Properties predicted by machine learning for materials that may not exist (not calculations)

Compound & Symmetry & Theory & Volume-normalized absorption cross section of a small nanosphere in water (400–700 nm) [μm²/μm³] \\
\hline
Co$_4$MgSi$_6$ & I$\bar{4}$2m, #121 & ML-r2SCAN meta-GGA & 8.25 \\